Within ML-r2SCAN meta-GGA, Si3TaPt12 (space group P4/mmm) is found to have a predicted band gap with spin-orbit coupling of 0.00 eV. Within ML-r2SCAN meta-GGA, K2Rb3Li10I6Br9O45 (space group P1) is found to have a predicted band gap with spin-orbit coupling of 3.04 eV.